* ZrO₂ with a crystalline Ta₃TiN₄ metal gate: ML-DFT-r2SCAN (remark: a learned potential made the glass; this method failed a lab check) effective work function 4.0 eV
* (112) VFe₂P surface in I4/mmm: ML-r²SCAN+rVV10 work function 4.6 eV